Estimates, from a fitted model

It is known that Sr3Sb2 (tristrontium diantimonide) has an ML-estimated band gap of 1.1 electronvolts.

Keep in mind that the ML-estimated fundamental band gap of CeO4Ru is 0.39 electron volts.

Per our discussion, Tl0.9Cs0.1InSe2 has an ML-estimated energy gap of 1.2 eV.

-- ML-estimated band gap of La2Mg0.02Cd0.98S4 is 3.23 electron volts

FeGa2Te4 displays an ML-estimated energy gap of 1.06 eV.

The ML-estimated bandgap characteristic of B0.01Ga0.99N is 3.40 eV.

The ML-estimated band gap energy of EuMg2Bi1.9Ga0.1 is 0.45 eV.

The ML-estimated E_g of Ir6In32Se21 (P31m) is of order 0.9 eV.